Rough figures, taken from calculations and perturbed at random

According to approximate HSE06, Ti occupying one Hf site and the B_Si substitutional defect side by side in hafnon, HfSiO4 (remark: the host may rearrange around B_Si–Ti_Hf(+1)) has a pair binding energy at total charge +1 of 0.52 eV.

According to approximate HSE06, interstitial O in the first coordination shell of the Si monovacancy in 4H-SiC (remark: v_Si–O_i(0) can rearrange into a lower defect; v_Si–O_i can rearrange into a lower defect) has a transition level above valence band (0/-1) of 2.3 eV.

At the approximate HSE06 level, fluorine replacing an oxygen atom paired with a V_Hf vacancy in monoclinic HfO2 (remark: the host may rearrange around F_O–v_Hf(-1)) shows a -1/-3 level, VBM-referenced of 1.53 eV.

At the approximate HSE06 level, the N_O-Sc_Zr pair in monoclinic ZrO2 shows a E_C − ε(+2/+1) of 3.35 eV.

According to approximate HSE06, a complex of a N atom occupying an O site and Y substituting for Al in α-Al2O3 (remark: the host may rearrange around N_O–Y_Al(+3)) has a binding energy (positive if they attract) (N_O(+3) + Y_Al(0) → N_O–Y_Al(+3)) of 1.17 eV.

At the approximate HSE06 level, the nearest-neighbour configuration of Li substituting for Ga and O on the N sublattice in wurtzite GaN shows a (0/-1) level measured from the valence band maximum of 1.04 eV.

At the approximate HSE06 level, a B vacancy beside C replacing a N atom in BN (F-43m) (remark: C_N–v_B can rearrange into a lower defect) shows an energy of the -1/-2 transition above the valence band top of 3.53 eV.

According to approximate HSE06, a Sb_Si substitution paired with substitutional Se on the Si sublattice in silicon has a +2/+1 ionization level above the VBM of -0.36 eV.